# ML estimates for materials that may not exist (not simulated directly)

| Crystal | Space group | System | Functional | Remark | Result |
|---|---|---|---|---|---|
| Mn4W3Ti | Im-3m, No. 229 | - | ML-r²SCAN | - | formation energy from the elements 0.12 eV per atom |
| Mo2Er | P6_3/mmc, No. 194 | (10-10) surface plane | ML-r²SCAN | - | WF 3.18 eV |
| InP0.9375As0.0625/AlSb0.8125As0.1875 heterojunction, strained to InP (110) | - | - | ML-HSE06 with spin–orbit coupling | this method failed a lab check | CBO (AlAs0.1875Sb0.8125 relative to InAs0.0625P0.9375) 0.50 eV |
| ZnNi7O8 | Fm-3m, No. 225 | - | ML-r2SCAN+U | - | rigidity modulus 105 GPa |
| Cu6Si5Ni5Mo4Se20 | Pmn2_1, No. 31 | one copper and one nickel atom with their lattice sites swapped, charge: 0 | ML-r²SCAN | - | ΔE for site exchange of a nearby atom pair 0.18 eV |
| Ca3Si2N2 | P2_1/m, No. 11 | - | ML-r²SCAN | - | formation energy from the elements -0.98 eV per atom |
| orthorhombic TiSi(001) grown on LaTbO3(100) (Pnma) | - | - | ML-r2SCAN+rVV10 | this method failed a lab check | work of separation (WoS) 1.70 J/m^2 |
| Ta2ZrP | Cmcm, No. 63 | (112) surface plane | ML-r²SCAN | - | surface energy σ 2.44 J/m^2 |
| ordered Ga0.5Al0.5O2 | I4_1md, No. 109 | (100) surface plane, from the bulk band edges | ML-HSE06 | - | ionization potential 8.18 eV |
| ordered MnPb2I5.25Br0.75 | P2_1, No. 4 | - | ML-r2SCAN and r2SCAN+rVV10 | - | ion-clamped dielectric constant 5.57 |
| Zn(0001) on Bi2O3(010) (bismite structure) | - | - | ML-r2SCAN+rVV10 with HSE06 band edges | - | E_c − E_F at the interface 1.08 eV |
| Mo2B on ZnSe(110) | - | - | ML-r2SCAN with HSE06 band edges | this method failed a lab check | E_c − E_F at the interface 0.75 eV |